ML-r2SCAN gives the RuSb–GaN(000-1) interface an interface energy per unit area of 1.69 J/m2.
ML-r2SCAN predicts that CaMgZnF6 (P-31c, trigonal) has a static k value of 6.41.